Estimated by a model fitted to DFT

beta-Si3N4 (P63/m), Ga_Si substitutional defect next to an extra O atom between lattice sites
functional: ML-estimated HSE06
neutral complex dissociation energy: 0.49 eV